Calculated results with some random noise added

approximate HSE06 gives the Cd_Ga-Cd_Ga complex in wurtzite GaN a complex binding energy for total charge -1 of 0.6 eV.

approximate HSE06 gives C replacing an O atom next to a H interstitial in α-Al2O3 a binding energy (positive if they attract) (C_O(+2) + H_i(+1) → C_O–H_i(+3)) of 0.4 eV.

approximate HSE06 predicts that La on Zr's site next to N on O's site in monoclinic ZrO2 has an energy released by the reaction La_Zr(-1) + N_O(+4) → La_Zr–N_O(+3) of 1.42 eV.